Calculated results with some random noise added

- θ-Al2O3 (space group C2/m), Si on Al's site next to a vacancy of O: approximate HSE06 (remark: Si_Al–v_O(-4) can rearrange into a lower defect; some electrons of Si_Al–v_O(-4) may be the host's own; Si_Al–v_O(-4) may not be converged) complex binding energy (Fermi energy at the conduction band edge, energy released on pairing) 1.67 eV